All values below are estimates from a machine-learned model of what the named method would give, not calculations or measurements. Some random noise has been added.

Method: surrogate r2SCAN; property: energy of segregation (dopant at the optimal interface site minus dopant in the semiconductor); structure: a substitutional Ge atom at the interface that Si(001) forms with HfZn2 (remark: an idealized interface); value: -0.2 eV.
According to surrogate HSE06, the defect-pair binding energy for substitutional La on the Ga site in the first coordination shell of a single Ti atom replacing Ga in zinc-blende GaSb (remark: all defects neutral) equals 1.4 eV.
What does surrogate HSE06 give for the pair dissociation energy (energy needed to split the neutral pair into isolated neutral defects) of an extra Zr atom between lattice sites and Cr on a host lattice site side by side in silicon? about 2.62 eV.
In the surrogate HSE06 description of the 1NN complex of Mo on the Zn sublattice with the P-on-O substitution in wurtzite ZnO, the pair binding strength (energy by which the neutral pair lies below its separate neutral constituents) is about 3.0 eV.
Here the segregation energy per atom (most stable interface position minus a position inside the semiconductor) for an interstitial Nb atom at the Ge(111) face beneath a layer of Y5Ge3 (remark: an idealized interface) is given by surrogate r2SCAN as -3.37 eV.
Property: impurity-modified work of separation; system: the Ba(110)/B-ended VB2(0001) (aluminium diboride structure) junction incorporating 0.67 ML of S (remark: this method has passed no lab check, and failed one on pairs that react); surrogate r2SCAN+rVV10 value: 2.9 J/m2.
Using surrogate r2SCAN, we find that the relaxed work of separation (impurity left on the energetically preferred surface) for the Pb(001)/Ta-ended TaB2(0001) (aluminium diboride structure) junction incorporating N impurities at 9.1e14 cm⁻² (remark: not checked against measurements) is about 0.6 J/m².
At the surrogate HSE06 level, the defect-defect binding energy for substitutional F on the O site paired with S at a site normally held by O at nearest-neighbour distance in Cu2O (Pn-3m) (remark: all defects neutral) is about 0.60 eV.
Estimated defect-pair binding energy (all species neutral, positive for attraction) for the V_W defect immediately neighbouring the Si_Se substitutional defect in monolayer WSe2 (surrogate HSE06): 1.4 eV.
Our surrogate r2SCAN+rVV10 estimate of the relaxed adhesion energy (work per area to split the interface, minimized over which surface keeps the impurity) for Nb(110) in contact with LiTaO3(10-10) (lithium niobate structure) across an interface containing 12.1 atoms/nm² of B (remark: this method failed a lab check: a work of adhesion's change between two substrates) is about 1.8 J/m2.
Note on the Nb-on-Si substitution and one H atom in an interstitial position in adjacent positions in the SiGe, ordered as zinc blende (the real alloy is random) lattice (remark: all defects neutral): defect-defect binding energy with surrogate HSE06 is 1.66 eV.
